Neural-network predictions (not first-principles results):

Sr9Bi2Te6 (strontium bismuth telluride) (P-3m1) was studied in ML-r2SCAN+rVV10, where its bulk modulus K equals 32 GPa.

Within ML-DFT-r2SCAN, BaPd2F6 (barium palladium fluoride) (I4/mmm) is found to have a high-frequency dielectric constant of 3.6.

Cr(100)/MgI2(0001) was studied in ML-r2SCAN+rVV10 (remark: this method failed a lab check), where its ideal work of separation equals 0.3 J m⁻².

Within ML-DFT-r2SCAN, amorphous SiO2/HfO2 with an oxide layer of 75% La and 25% Pb (remark: a learned potential made the glass; this method failed a lab check; the HfO2 is largely crystalline) is found to have a gate threshold voltage shift of -0.74 V.

In_Cd in Cd2ZnSe3 (cadmium zinc selenide) (Imm2) was studied in ML-DFT-HSE06 (remark: further charges may be stable), where its E(0/+) - E_VBM equals 1.7 eV.

Within ML-r2SCAN+rVV10, two-layer CsF(H2O)2 (remark: this method failed a lab check) is found to have a W_sep of 0.53 J m⁻².

ZnMgS (Zn content 62.5%)/MgS, pseudomorphic on In0.3125Ga0.6875As(110) was studied in ML-HSE06+SOC (remark: this method failed a lab check), where its electron barrier from Zn0.625Mg0.375S into MgS equals 0.5 eV.

Within ML-r2SCAN+rVV10, ML GaSe/TiTe2 is found to have a work of adhesion W_adh for rigid separation of 0.2 J m⁻².